Learned estimates of DFT results

According to ML-r2SCAN with HSE06's shift, amorphous 62.5SiO₂·25Na₂O·12.5ZrO₂ (remark: a learned potential made the glass; this method failed a lab check) has a predicted Tauc gap of 5.78 eV.
At the ML-r2SCAN with HSE06's shift level, amorphous Ge₀.₇₅B₀.₁₈Sr₀.₀₇O₁.₃₆₁N₀.₃₁₉ (remark: a learned potential made the glass; this method failed a lab check) shows a predicted Tauc gap of 4.10 eV.
According to ML-r2SCAN with HSE06's shift, amorphous Ni82Nb18 oxide (remark: a learned potential made the glass; this method failed a lab check) has a predicted Tauc gap of 3.98 eV.
According to ML-r2SCAN with HSE06's shift, amorphous Ag₃₇Se₆₃ (remark: a learned potential made the glass; this method failed a lab check) has a predicted Tauc gap of 0.73 eV.
According to ML-r2SCAN with HSE06's shift, amorphous In₃₇Sr₆Ge₅₂Te₅ (remark: a learned potential made the glass; this method failed a lab check) has a predicted Tauc gap of 0.41 eV.
According to ML-r2SCAN with HSE06's shift, amorphous B₀.₈Hf₀.₂O₁.₁₈₄N₀.₂₇₈ (remark: a learned potential made the glass; this method failed a lab check) has a predicted Tauc gap of 5.05 eV.
According to ML-r2SCAN with HSE06's shift, amorphous Ti47Zr31Si22 oxide (remark: a learned potential made the glass; this method failed a lab check) has a predicted Tauc gap of 4.30 eV.
According to ML-r2SCAN with HSE06's shift, amorphous Hf₁₇Ge₂₀Sb₂₆Te₃₇ (remark: a learned potential made the glass; this method failed a lab check) has a predicted Tauc gap of 0.77 eV.
According to ML-r2SCAN with HSE06's shift, amorphous Zr77S23 oxide (remark: a learned potential made the glass; this method failed a lab check) has a predicted Tauc gap of 5.10 eV.
According to ML-r2SCAN with HSE06's shift, amorphous 53TeO₂·47ZrO₂ (remark: a learned potential made the glass; this method failed a lab check) has a predicted Tauc gap of 3.85 eV.
At the ML-r2SCAN with HSE06's shift level, amorphous 55MgO·24SiO₂·15ZrO₂·6HfO₂ (remark: a learned potential made the glass; this method failed a lab check) shows a predicted Tauc gap of 5.65 eV.
According to ML-r2SCAN with HSE06's shift, amorphous 66.2SiO₂·25B₂O₃·8.8BaO (remark: a learned potential made the glass; this method failed a lab check) has a predicted Tauc gap of 7.24 eV.
According to ML-r2SCAN with HSE06's shift, amorphous Ta83Ti17 oxide (remark: a learned potential made the glass; this method failed a lab check) has a predicted Tauc gap of 4.46 eV.
According to ML-r2SCAN with HSE06's shift, amorphous Ge₆₆As₃₄ (remark: a learned potential made the glass; this method failed a lab check) has a predicted Tauc gap of 0.49 eV.
According to ML-r2SCAN with HSE06's shift, amorphous Ge57Sb14Te21Se8 (remark: a learned potential made the glass; this method failed a lab check) has a predicted Tauc gap of 0.33 eV.
At the ML-r2SCAN with HSE06's shift level, amorphous Hf37Ti23La22Al18 oxide (remark: a learned potential made the glass; this method failed a lab check) shows a predicted Tauc gap of 4.50 eV.